All values below are estimates from a machine-learned model of what the named method would give, not calculations or measurements. Some random noise has been added.

The predicted neutral-pair binding energy for one Nb atom in an interstitial position in the first coordination shell of the Se-on-O substitution in quartz-type GeO2, using ML-estimated HSE06, is 0.26 eV.
If you need the pair binding energy (energy of the isolated neutral defects minus that of the neutral pair) for a single Ni atom replacing La and the La monovacancy on neighbouring sites in La2O3, ML-estimated HSE06 gives -0.6 eV.
The pair binding energy obtained with ML-estimated HSE06 for one Au atom in an interstitial position and interstitial H side by side in HfSiO4 (remark: all defects neutral) is about 3.01 eV.
System: one Zr atom in place of a host Sn atom paired with the Fe interstitial at nearest-neighbour distance in litharge-type SnO; functional: ML-estimated HSE06; pair binding energy (energy of the isolated neutral defects minus that of the neutral pair): about -0.1 eV.
For the nearest-neighbour pair of interstitial Zn and interstitial O in Cu2O (Pn-3m), the ML-estimated HSE06 pair binding strength (energy by which the neutral pair lies below its separate neutral constituents) is 2.48 eV.
Modelling hafnon, HfSiO4 containing a vacant Si site and substitutional Pt on the Si site as nearest neighbours with ML-estimated HSE06, one finds that the pair binding strength (energy by which the neutral pair lies below its separate neutral constituents) is 3.30 eV.
Based on ML-estimated HSE06, the binding energy (separated minus paired, all defects neutral) for a defect pair in bulk 2H-MoS2 with Li at a site normally held by Mo next to an empty S lattice site is estimated at 2.05 eV.
The ML-estimated HSE06 functional places the binding energy (separated minus paired, all defects neutral) for an interstitial Zn atom directly beside the Zn interstitial in MoS2 (P63/mmc) at 0.81 eV.
As for a pair of adjacent defects in BeO (P63mc) comprising an interstitial Na atom and the Te_O substitutional defect, the pair binding strength (energy by which the neutral pair lies below its separate neutral constituents) with ML-estimated HSE06 comes out at 0.3 eV.
Question: For the Pd_Si substitutional defect paired with a single Mo atom replacing Si at nearest-neighbour distance in 4H-SiC, what is the binding energy (separated minus paired, all defects neutral) in ML-estimated HSE06? Answer: about 1.2 eV.
Result for the nearest-neighbour configuration of an extra Pd atom between lattice sites and the Mn interstitial in Hf0.5Zr0.5O2 in hafnia's polar orthorhombic form, with Hf and Zr in alternate (001) planes (remark: all defects neutral), ML-estimated HSE06 level, pair binding energy: 1.2 eV.
We report the ML-estimated HSE06 pair binding energy (neutral charge states, negative if unbound) for a complex of substitutional Cr on the Sn site and Nb on the Sn sublattice at nearest-neighbour separation in SnO2 (P42/mnm) as 1.82 eV.
Estimated neutral complex binding energy for W at a site normally held by In next to substitutional F on the O site in InGaZnO4 (P2/m) (ML-estimated HSE06): about -0.37 eV.
The pair binding energy (neutral charge states, negative if unbound) for a defect pair in θ-Al2O3 with the Na_Al substitutional defect next to a single Cr interstitial, according to ML-estimated HSE06, is 7.8 eV.
ML-estimated HSE06 | one Sb atom in place of a host O atom with H at a site normally held by O as its nearest neighbour in Si2N2O (Cmc21) (remark: all defects neutral) | pair binding energy | 0.4 eV
The association energy (energy released on pairing, with all species neutral) for a defect pair in zinc-blende ZnTe with H substituting for Te next to Zr at a site normally held by Zn, according to ML-estimated HSE06, is 1.5 eV.
The defect-pair binding energy obtained with ML-estimated HSE06 for an extra N atom between lattice sites and Re at a site normally held by Ti in adjacent positions in the rutile TiO2 lattice (remark: all defects neutral) is 1.1 eV.
With ML-estimated HSE06, the neutral binding energy (referenced to the two isolated neutral defects, positive if pairing is favoured) for a defect pair in ZnS with an extra Mo atom between lattice sites next to Sc at an interstitial site is 1.9 eV.
